# ML estimates for known or invented materials

junction between β-In₀.₂₅Ga₁.₇₅O₃ and β-Al₀.₂₅In₀.₅Ga₁.₂₅O₃, strained to β-Ga₂O₃ (2̄01) by an ML model of a dielectric-dependent hybrid+SOC (remark: this method failed a lab check) → Ev(first layer) - Ev(second layer) -0.24 eV
rhombohedral EuGdN₂(011̄2) slab (#167) by ML-r²SCAN → WF 2.72 eV
non-crystalline Hf-Sc-Sr-O-N (cation ratio Hf:Sc:Sr = 48:34:18, N/(N+O) = 0.32) by ML-r²SCAN+rVV10 (remark: a learned potential made the glass) → elastic modulus (E) 122 GPa
InCr(BO3)2 (P1) by ML-r²SCAN → static dielectric constant 9.5